Machine-learning estimates, not calculations

ML-predicted r2SCAN+rVV10 run on PtSn(10-11) [P63/mmc]/BaNb4O6(001) [P4/mmm] interface finished: work of separation = 1.38 J/m²
ML-predicted r2SCAN+rVV10 run on ZnS(111)B [F-43m]/In2Ge2O7(010) [C2/m] interface finished: work of separation = 1.51 J/m²
ML-predicted r2SCAN+rVV10 run on P63/mcm Hf5Ge3(10-10) on P42/mnm RuO2(100) finished: work of separation = 5.52 J/m²
ML-predicted r2SCAN+rVV10 run on TmAu(100) [Pm-3m]/Cu(110) [Fm-3m] interface finished: work of separation = 3.21 J/m²
ML-predicted r2SCAN+rVV10 run on P63/mmc Ti2GaN(0001) on P4/mmm NbRu(110) finished: work of separation = 5.2 J/m²
ML-predicted r2SCAN+rVV10 run on TiS2(0001) [P-3m1]/InSiTe3(0001) [P-31m] interface finished: work of separation = 0.3 J/m²
ML-predicted r2SCAN+rVV10 run on ZrSi2(010) [Cmcm]/HfB2(11-20) [P6/mmm] interface finished: work of separation = 4.28 J/m²
ML-predicted r2SCAN+rVV10 run on TmTl(110) [Pm-3m]/InGaAs2(112) [P-4m2] [zincblende (110)] interface (remark: this method failed a lab check: work of separation) finished: work of separation = 1.51 J/m²
ML-predicted r2SCAN+rVV10 run on Y(0001) on TaN-ended TaN(11−21) (ε-TaN structure) (remark: this method has passed no lab check, and failed one on pairs that react) finished: work of separation = 3.25 J/m²
ML-predicted r2SCAN+rVV10 run on I4/mcm RbN3(100) on R-3m LaCuO2(01-12) finished: work of separation = 0.74 J/m²
ML-predicted r2SCAN+rVV10 run on Pt(001) on MgB2(10−11) (aluminium diboride structure) (remark: this method has passed no lab check, and failed one on pairs that react) finished: work of separation = 4.19 J/m²
ML-predicted r2SCAN+rVV10 run on Pm-3n Nb3Au(100) on I4/mmm In(001) finished: work of separation = 2.7 J/m²
ML-predicted r2SCAN+rVV10 run on TiB2(10-11) [P6/mmm]/InF3(10-14) [R-3c] interface (remark: this method failed a lab check: work of separation) finished: work of separation = 1.83 J/m²
ML-predicted r2SCAN+rVV10 run on ScB2(11-20) [P6/mmm]/Nb5N6(0001) [P63/mcm] interface finished: work of separation = 2.52 J/m²
ML-predicted r2SCAN+rVV10 run on NbPd3(001) [I4/mmm]/NaScO2(0001) [R-3m] interface (remark: this method failed a lab check: work of separation) finished: work of separation = 0.78 J/m²
ML-predicted r2SCAN+rVV10 run on W2C(101) [Pbcn]/Rb2PbCl6(111) [Fm-3m] interface (remark: this method failed a lab check: work of separation) finished: work of separation = 2.59 J/m²
ML-predicted r2SCAN+rVV10 run on R-3 La4Ti3O12(0001) on Pnna BiTaO4(010) finished: work of separation = 1.14 J/m²
ML-predicted r2SCAN+rVV10 run on HgCdTe2(112) [P-4m2] [zincblende (110)]/Cu3VS4(110) [P-43m] interface finished: work of separation = 0.57 J/m²
ML-predicted r2SCAN+rVV10 run on RbTmS2(10-11) [R-3m]/As2Te3(001) [C2/m] interface finished: work of separation = 0.49 J/m²
ML-predicted r2SCAN+rVV10 run on RuSi(110) covered by Cr(110) (remark: this method has passed no lab check, and failed one on pairs that react) finished: work of separation = 4.48 J/m²
ML-predicted r2SCAN+rVV10 run on CrB4(001) [Pnnm]/AlP(110) [F-43m] interface (remark: this method failed a lab check: work of separation) finished: work of separation = 2.12 J/m²
ML-predicted r2SCAN+rVV10 run on Ta2C(0001) [P-3m1]/NbC(100) [Fm-3m] interface finished: work of separation = 4.28 J/m²
ML-predicted r2SCAN+rVV10 run on P63/mmc Co(0001) on R-3c GaF3(11-20) (remark: this method failed a lab check: work of separation) finished: work of separation = 0.67 J/m²
ML-predicted r2SCAN+rVV10 run on LaAlO3(10−10) covered by Ti(0001) (remark: this method failed a lab check: a work of adhesion's change between two substrates) finished: work of separation = 2.23 J/m²
ML-predicted r2SCAN+rVV10 run on Ru(10-11) [P63/mmc]/V3Si(110) [Pm-3n] interface finished: work of separation = 5.62 J/m²
ML-predicted r2SCAN+rVV10 run on Ti2GaN(0001) [P63/mmc]/TaSe3(10-1) [P21/m] interface finished: work of separation = 2.63 J/m²
ML-predicted r2SCAN+rVV10 run on V3Ge(110) [Pm-3n]/InOF(011) [Fddd] interface (remark: this method failed a lab check: work of separation) finished: work of separation = 2.96 J/m²
ML-predicted r2SCAN+rVV10 run on BeO(11-20) [P63mc]/TeO3(10-11) [R-3c] interface finished: work of separation = 1.14 J/m²
ML-predicted r2SCAN+rVV10 run on CsBr(100) [Pm-3m]/BaBiO3(10-1) [C2/m] interface finished: work of separation = 0.49 J/m²
ML-predicted r2SCAN+rVV10 run on MoS2(0001) [R3m]/AlInN2(110) [Pmc21] [wurtzite (10-10)] interface finished: work of separation = 0.65 J/m²
ML-predicted r2SCAN+rVV10 run on P43212 Cu2S(101) on Fm-3m LiBr(100) finished: work of separation = 0.34 J/m²
ML-predicted r2SCAN+rVV10 run on YSi2(103) [I41/amd]/TaRu(110) [P4/mmm] interface finished: work of separation = 3.61 J/m²